Surrogate-model predictions for materials that may not exist (not first-principles results).

[ML-r2SCAN+U] Na2MnO4 (space group Fd-3m): DOS at EF = 0.423 per eV per atom
[ML-r2SCAN meta-GGA] LaMgPt2Al (space group I-4m2): absorption cross section per particle volume (C_abs/V) for a small sphere immersed in water, 700 to 1350 nm = 4.74 μm²/μm³